# Machine-learning estimates for materials that may not exist (not first-principles results)

When Pb2Ni3O6(TeO3)2 (#137) (temperature: 300) is calculated with ML-r2SCAN, the isotopically pure average lattice thermal conductivity at 300 K (r2SCAN, BTE) is 1.53 W m-1 K-1.

When Zn4GeSe4 (#121) (temperature: 300) is calculated with ML-r2SCAN+rVV10, the isotopically pure average lattice thermal conductivity at 300 K (r2SCAN, BTE) is 7.2 W m-1 K-1.

We ran ML-r2SCAN+rVV10 on AlW2Te2Se4 (#7) (300 K) and found that its isotopically pure κph is 14.0 W m-1 K-1.

We ran ML-r2SCAN+rVV10 on Mg2Ga2Te5 (#164) and found that its isotopically pure average lattice thermal conductivity at 300 K (r2SCAN, BTE) is 2.73 W m-1 K-1.

When YSn6Ru3RhTe6 (#146) is calculated with ML-r2SCAN, the isotopically pure average lattice thermal conductivity at 300 K (r2SCAN, BTE) is 1.83 W m-1 K-1.

When SrCdPF (P4/nmm) is calculated with ML-r2SCAN, the isotopically pure average lattice thermal conductivity at 300 K (r2SCAN, BTE) is 3.7 W m-1 K-1.

We ran ML-r2SCAN on K2NpSe3 (C2/m) and found that its isotopically pure average lattice thermal conductivity at 300 K (r2SCAN, BTE) is 2.00 W m-1 K-1.

When Ti2O(PO4)2 (#64) is calculated with ML-r2SCAN, the isotopically pure average lattice thermal conductivity at 300 K (r2SCAN, BTE) is 5.2 W m-1 K-1.

We ran ML-r2SCAN on K3Ga2O4 (#63) (300 K) and found that its isotopically pure κph is 1.57 W m-1 K-1.

We ran ML-r2SCAN on Zr2Ni2InSb (I-42d) (at 300 K) and found that its isotopically pure κph is 13.3 W m-1 K-1.

When BaAg2Te2Se6 (P-1) is calculated with ML-r2SCAN+rVV10, the isotopically pure average lattice thermal conductivity at 300 K (r2SCAN, BTE) is 0.45 W m-1 K-1.

We ran ML-r2SCAN+rVV10 on RbTmBr4 (#15) (300 K) and found that its isotopically pure κph is 0.46 W m-1 K-1.